Estimates, from a fitted model

# ML-estimated band-gap energy [eV]; ML-estimated indentation hardness [gigapascals]
Cl$_5$Pb$_2$Rb = 4.35 0.341
Ga$_2$Li$_2$S$_6$Sn = 3.13 2.62
FeNaO$_8$Te$_2$ = 2.39 6.3
K3AlV2O8 = 3.54 3.79
BaGa2Te4 = 1.41 1.65
CoZnSe2 = 1.81 2.24
Mn2Hg2As4ICl2 = 1.56 1.63
hexagonal RbSc$_{0.9}$Cr$_{0.1}$Si$_2$O$_6$ (space group No. 186) = 4.37 9.0
Cs$_2$Cu$_6$O$_7$ = 1.55 3.95
orthorhombic GaInSSeTe (space group No. 36) = 1.85 2.22
NiPb$_3$Re$_6$S$_{19}$ = 0.86 2.90
As$_2$Hg = 0.53 1.58
CuGeLiS$_4$Sr = 2.63 3.32
GeS$_{10}$Sb$_6$ = 1.60 1.14
ClHgSn = 1.60 0.76
Bi$_2$NiSe$_4$ = 0.21 1.25